Surrogate-model predictions

Compound, Space group, System, Theory, Result
Al2O3, -, "As substituting O and migrating via a O vacancy with charge +3, corundum", ML-predicted HSE06, activation energy for migration 2.62 eV
monoclinic HfO2, P21/c, Cd atom occupying a Hf site next to Ta in place of one Hf atom, ML-predicted HSE06, binding energy (positive if they attract) (Fermi level at the host's own trapped hole's level) -0.1 eV
4H-SiC, P63mc, "extra, interstitial Li atom beside an As atom occupying a Si site", estimated HSE06, pair binding energy for a Fermi level at the conduction band's bottom 0.98 eV
wurtzite GaN, -, "Au interstitial, q = -1", estimated r2SCAN, diffusion barrier 0.85 eV